| Crystal | Space group | Method | T_vis of a 10 nm film [%] |
|---|---|---|---|
| orthorhombic Al2Ni7AsPt | Pmn21 | ML-r²SCAN | 25.6 |
| tetragonal Hf4Rh3Cu | P4/mmm | ML-r²SCAN | 45.3 |